Neural-network predictions for materials that may not exist (not simulated directly).

Compound	Theory	Schottky barrier to the conduction band [eV]
CuPd(110)–corundum-structured Al2O3(11−20) interface	ML-r²SCAN+rVV10 with HSE06 band edges	3.63
Al(111)–KTaO3(110) interface	ML-r²SCAN+rVV10 with HSE06 band edges	-0.56
Ga(010)–Li2CO3(001) interface	ML-r²SCAN+rVV10 with HSE06 band edges	4.29
Ba(110)–LiAlO2(100) interface	ML-r²SCAN+rVV10 with HSE06 band edges	0.71
CuPd(110)–LiF(001) interface	ML-r²SCAN+rVV10 with HSE06 band edges	6.39
Hf(0001)–LaGaO3(010) interface	ML-r²SCAN+rVV10 with HSE06 band edges	1.80
In(101) on HfGeO4(112) (scheelite structure)	ML-r²SCAN+rVV10 with HSE06 band edges	2.71
Pb(001) on MgSiN2(010) (β-NaFeO2 structure)	ML-r²SCAN+rVV10 with HSE06 band edges	2.92